Calculated results with some random noise added

{"compound": "α-quartz SiO2", "space_group": "P3221", "system": "Hf on Si's site next to a vacancy of Si", "method": "approximate hybrid DFT (HSE06)", "remark": "a lower state of Hf_Si–v_Si(+1) may be missing; Hf_Si–v_Si can rearrange into a lower defect", "binding energy for Fermi energy at the valence band edge (positive means attraction) [eV]": 3.86}
{"compound": "C", "space_group": "Fd-3m", "system": "Al on C's site next to P on C's site", "method": "approximate hybrid DFT (HSE06)", "binding energy for Al_{C}^1+ + P_{C}^1+ -> (Al_{C}-P_{C})^2+ (positive means attraction) [eV]": -1.08}
{"compound": "4H-SiC", "space_group": "P63mc", "system": "N on C's site next to interstitial N", "method": "approximate hybrid DFT (HSE06)", "remark": "N_i can rearrange into a lower defect", "binding energy for N_{C}^1+ + N_{i}^0 -> (N_{C}-N_{i})^1+ (positive means attraction) [eV]": -0.19}
{"compound": "zircon-type HfSiO4", "system": "nitrogen dopant on an oxygen site neighboring a boron dopant on a silicon site", "method": "approximate hybrid DFT (HSE06)", "binding energy for neutral defects (positive means attraction) [eV]": 1.33}
{"compound": "baddeleyite-type HfO2", "system": "fluorine dopant on an oxygen site neighboring a calcium dopant on a hafnium site", "method": "approximate hybrid DFT (HSE06)", "remark": "the host may rearrange around Ca_Hf–F_O(+1); the host may rearrange around Ca_Hf(0)", "binding energy for Ca_{Hf}^0 + F_{O}^1+ -> (Ca_{Hf}-F_{O})^1+ (positive means attraction) [eV]": 0.25}
{"compound": "2H-WS2", "system": "nitrogen dopant on a sulfur site neighboring a chlorine dopant on a sulfur site", "method": "approximate hybrid DFT (HSE06)", "binding energy for Fermi energy at mid-gap (positive means attraction) [eV]": 0.91}
{"compound": "zinc-blende GaP", "space_group": "F-43m, No. 216", "system": "phosphorus vacancy neighboring the gallium vacancy", "method": "approximate hybrid DFT (HSE06)", "remark": "v_Ga can rearrange into a lower defect; v_P can rearrange into a lower defect", "binding energy for V_{Ga}^0 + V_{P}^2+ -> (V_{Ga}-V_{P})^2+ (positive means attraction) [eV]": 2.37}
{"compound": "baddeleyite (ZrO2)", "system": "titanium dopant on a zirconium site neighboring a magnesium dopant on a zirconium site", "method": "approximate hybrid DFT (HSE06)", "remark": "the host may rearrange around Mg_Zr–Ti_Zr(+2); the host may rearrange around Mg_Zr(+1)", "binding energy for Mg_{Zr}^1+ + Ti_{Zr}^1+ -> (Mg_{Zr}-Ti_{Zr})^2+ (positive means attraction) [eV]": -0.5}